Calculated results with some random noise added

formula, symmetry, case, theory, remark, result
bixbyite In2O3, -, complex of substitutional Mo on the In sublattice and the In vacancy, approximate HSE06, -, binding energy (positive if they attract) (Mo_In(+1) + v_In(-1) → Mo_In–v_In(0)) 3.78 eV
monoclinic HfO2, -, S on O's site next to Sc on Hf's site, approximate HSE06, a level of S_O–Sc_Hf may be missing, +1/-1 thermodynamic level (from VBM) 2.94 eV
cubic ZnS, -, Al on Zn's site next to Cl on S's site, approximate HSE06, the host may rearrange around Al_Zn–Cl_S(0), charge-conserving binding energy for Al_Zn(+1) + Cl_S(+1) + 2 e⁻ → Al_Zn–Cl_S(0) 0.69 eV
fluorite CaF2, -, interstitial F atom adjacent to substitutional La on the Ca site, approximate HSE06, the host may rearrange around La_Ca–F_i(-1), transition level above valence band (0/-1) 8.72 eV
wurtzite GaN, -, Mn_Ga-Sc_Ga complex, approximate HSE06, -, binding energy for Mn_Ga(+2) + Sc_Ga(0) → Mn_Ga–Sc_Ga(+2) 0.01 eV
diamond (C), -, first-neighbour pair formed by B on the C sublattice and a single Ge atom replacing C, approximate HSE06, -, energy gain upon B_C(-1) + Ge_C(0) → B_C–Ge_C(-1) -0.91 eV
HfZrO4, Pc, "one N atom in place of a host O atom next to a single Ti atom replacing Hf, an ordered alloy", approximate HSE06, -, charge-conserving binding energy for N_O(+1) + Ti_Hf(0) → N_O–Ti_Hf(+1) 0.49 eV
β-Ga2O3, -, one Zr atom in place of a host Ga atom next to Si at a site normally held by Ga, approximate HSE06, -, binding energy of the +2 complex -0.38 eV
rutile GeO2, -, "Cl_O with a neighbouring V_O, q = +3", approximate HSE06, "The guest and the vacancy have formal charges of one sign, so they may repel, and be kept together only by the definition", activation energy for migration (in all three dimensions) 1.64 eV
zinc-blende InP, F-43m, P_In-Sn_In complex, approximate HSE06, -, binding energy (positive if they attract) (between neutral defects) 0.43 eV
GaSb-I, -, vacant Sb site, approximate HSE06, v_Sb can rearrange into a lower defect; at or just beyond a band edge in HSE06, ε(+3/+1) − E_V -0.34 eV
silicon, -, complex of one Ga atom in place of a host Si atom and a single Co interstitial at nearest-neighbour separation, approximate HSE06, -, pair binding energy for a Fermi level at the valence band's top 0.71 eV
wurtzite ZnO, -, Mg on the Zn sublattice next to a vacancy on the O sublattice, approximate HSE06, -, binding energy of the 0 complex -0.2 eV
A-La2O3, -, nearest-neighbour pair of F on the O sublattice and a single La vacancy, approximate HSE06, the host may rearrange around F_O–v_La(+1); F_O–v_La can rearrange into a lower defect; the host may rearrange around v_La(0), binding energy (positive if they attract) (F_O(+1) + v_La(0) → F_O–v_La(+1)) 0.85 eV
low quartz (SiO2), -, nearest-neighbor pair of interstitial fluorine and zirconium at a silicon site, approximate HSE06, Zr_Si–F_i can rearrange into a lower defect; F_i can rearrange into a lower defect, binding energy with pair and constituents neutral 0.85 eV
2H-WSe2, P63/mmc, single Se vacancy and the P-on-Se substitution on neighbouring sites, approximate HSE06, -, fixed-charge binding energy for P_Se(-1) + v_Se(0) → P_Se–v_Se(-1) 0.39 eV
wurtzite AlN, -, N vacancy immediately neighbouring Zn at a site normally held by Al, approximate HSE06, -, binding energy when E_F lies at mid-gap 1.94 eV
monoclinic ZrO2, -, Ca on Zr's site next to Mg on Zr's site, approximate HSE06, -, binding energy (positive if they attract) (Ca_Zr(-2) + Mg_Zr(-2) → Ca_Zr–Mg_Zr(-4)) -0.65 eV
4H-SiC, -, Si on C's site next to interstitial H, approximate HSE06, -, association energy for Si_C(0) + H_i(+1) → Si_C–H_i(+1) 1.06 eV
"crystalline InGaZnO4, with Ga and Zn ordered in rows", -, empty Zn lattice site next to W at a site normally held by In, approximate HSE06, -, (+2/+1) level measured from the valence band maximum -0.06 eV
zinc-blende GaAs, F-43m, nearest-neighbour configuration of In on the Ga sublattice and a single As atom replacing Ga, approximate HSE06, -, transition level below conduction band (+1/0) 0.75 eV
rock-salt MgO, -, Sc_Mg substitutional defect and substitutional Sc on the Mg site on neighbouring sites, approximate HSE06, -, +1/0 charge-state transition energy above the VBM 5.81 eV
α-Al2O3, R-3c, Si substituting for Al beside Ge substituting for Al, approximate HSE06, -, binding energy (positive if they attract) (Ge_Al(-1) + Si_Al(-1) → Ge_Al–Si_Al(-2)) 1.41 eV
bixbyite Y2O3, -, F on O's site next to Hf on Y's site, approximate HSE06, -, fixed-charge binding energy for F_O(+1) + Hf_Y(+1) → F_O–Hf_Y(+2) 0.04 eV
ZrSiO4, I41/amd, vacant Zr site, approximate HSE06, the host may rearrange around v_Zr(+1); a lower state of v_Zr(+1) may be missing; the host may rearrange around v_Zr(0), E(+1/0) − E_VBM 1.11 eV
SrTiO3, I4/mcm, "interstitial Cu in charge state +1, tetragonal", approximate r2SCAN, -, rate-limiting migration barrier (in all three dimensions) 1.04 eV
2H-MoS2, -, Cl on S's site next to interstitial H, approximate HSE06, -, transition level above valence band (0/-1) 1.2 eV
diamond-cubic Ge, Fd-3m, extra H atom between lattice sites immediately neighbouring one H atom in an interstitial position, approximate HSE06, -, complex binding energy with E_F at the conduction band's bottom 1.54 eV